Surrogate-model predictions

{"compound": "R32 Ni3S2(10-11) on Fd-3m Ge(100)", "method": "ML-predicted r2SCAN+rVV10", "remark": "this method failed a lab check: work of separation", "ideal work of separation [J m-2]": 1.6}
{"compound": "Y2C(10-14) (R-3m)/Mo2GaC(0001) (P63/mmc) stack", "method": "ML-predicted r2SCAN+rVV10", "ideal work of separation [J m-2]": 3.18}
{"compound": "LaCuOS(101) (P4/nmm)/BaCl2(001) (Pnma) stack", "method": "ML-predicted r2SCAN+rVV10", "ideal work of separation [J m-2]": 0.64}
{"compound": "CaIr2P2(10-10) (P3221)/CaAgAs(10-10) (P-62m) stack", "method": "ML-predicted r2SCAN+rVV10", "ideal work of separation [J m-2]": 1.89}
{"compound": "Cu(111) (Fm-3m)/HgCdTe2(100) (P-4m2) [zincblende (110)] stack", "method": "ML-predicted r2SCAN+rVV10", "remark": "this method failed a lab check: work of separation", "ideal work of separation [J m-2]": 1.29}
{"compound": "YSi2(103) (I41/amd)/CuBr(110) (F-43m) stack", "method": "ML-predicted r2SCAN+rVV10", "remark": "this method failed a lab check: work of separation", "ideal work of separation [J m-2]": 0.84}
{"compound": "Pnma SrCO3(101) on I-42m Zr3GeO8(001)", "method": "ML-predicted r2SCAN+rVV10", "ideal work of separation [J m-2]": 0.9}
{"compound": "NbN(100) (Fm-3m)/Mn2Au(103) (I4/mmm) stack", "method": "ML-predicted r2SCAN+rVV10", "ideal work of separation [J m-2]": 2.06}
{"compound": "Pm-3m AuZn(110) on P4/mmm Sr2Nb5O9(001)", "method": "ML-predicted r2SCAN+rVV10", "ideal work of separation [J m-2]": 1.39}
{"compound": "Ti2O(0001) (P-3m1)/CrB(010) (Cmcm) stack", "method": "ML-predicted r2SCAN+rVV10", "ideal work of separation [J m-2]": 5.56}
{"compound": "Fm-3m Co2FeAl(111) on Cmcm Ta3N5(001)", "method": "ML-predicted r2SCAN+rVV10", "remark": "this method failed a lab check: work of separation", "ideal work of separation [J m-2]": 2.83}
{"compound": "Ba5Nb4O15(0001) (P-3m1)/CdCl2(0001) (R-3m) stack", "method": "ML-predicted r2SCAN+rVV10", "ideal work of separation [J m-2]": 0.28}